Output of a DFT surrogate:

lutetium scandium oxide in Imma
functional: ML-r²SCAN
longitudinal sound velocity vL: 6.16 km/s

Ca5MgPt4 in P4/mmm
functional: ML-r²SCAN
longitudinal sound velocity vL: 3.54 km/s

Mg3Mo2Cd18 in Fd-3m
functional: ML-r²SCAN
longitudinal sound velocity vL: 3.70 km/s

ScZnAuMg in Pmmm
functional: ML-r²SCAN
longitudinal sound velocity vL: 4.30 km/s